BiSc₀.₅Lu₀.₅O₃/BaSnO₃ heterojunction, strained to KNbO₃ (001)
functional: an ML model of a dielectric-dependent hybrid+SOC
remark: this method failed a lab check
conduction band lineup (BaSnO₃ measured from BiSc₀.₅Lu₀.₅O₃): -1.60 eV

Cu₃Sn (100)/KPrO₂ (0001) contact
functional: ML-r2SCAN+rVV10 with HSE06 band edges
remark: this method failed a lab check; 4f levels left out
n-SBH: 4.30 eV

Zr₀.₇₁Si₀.₂₉O₁.₂₁₇N₀.₅₂₂ glass
functional: ML-r2SCAN with HSE06's shift
remark: a learned potential made the glass; this method failed a lab check
predicted optical gap E_opt from Tauc extrapolation: 3.67 eV

ScNiGa₂/ZnO (0001) contact
functional: ML-r2SCAN meta-GGA
interfacial energy per unit area (γ_int): -3.14 J/m^2

La₅Mn₃N₈ [P4/mmm]
functional: ML-r2SCAN meta-GGA
predicted bandgap: 0.00 eV

Al0.9375Ga0.0625As0.125Sb0.875/In0.1875Ga0.8125Sb on InAs(001)
functional: ML-HSE06+SOC
remark: this method failed a lab check
conduction band lineup (In₀.₁₈₇₅Ga₀.₈₁₂₅Sb measured from Al₀.₉₃₇₅Ga₀.₀₆₂₅As₀.₁₂₅Sb₀.₈₇₅): -0.46 eV

Ni₄B₃/GaN (0001̄) contact
functional: ML-r2SCAN meta-GGA
interfacial energy per unit area (γ_int): 1.82 J/m^2

amorphous Sb35In7Hf58
functional: ML-r2SCAN+rVV10
remark: a learned potential made the glass
density ρ: 11.26 g/cm³

CrPTe [P21/c], Cr vacancy
functional: ML-r2SCAN with HSE06 band edges
remark: further charges may be stable
ε(+1/0) − E_v: 0.19 eV

NaLuW₂O₈ [P2/c]
functional: ML-r2SCAN meta-GGA
electron effective mass: 5.0 m0

Ge₄₂Se₅₈ glass
functional: an ML model of a learned potential
density ρ: 4.47 g/cm³

SrTeS₂ [C2/c]
functional: ML-r2SCAN+rVV10
predicted bandgap: 0.84 eV

rock salt-structured LiF (001) with a CuPd (110) overlayer
functional: ML-r2SCAN+rVV10 with HSE06 band edges
n-SBH: 6.39 eV

RuPSe [P2₁/c], point defect F_Se
functional: ML-r2SCAN with HSE06 band edges
remark: further charges may be stable
ε(+1/0) − E_v: 0.26 eV

ordered Ga₀.₅Al₀.₅S [C2/c]
functional: ML-r2SCAN+rVV10
incompressibility: 25.0 GPa

AgBiCl₄ [P2/m]
functional: ML-r2SCAN+rVV10
electron effective mass: 0.68 m0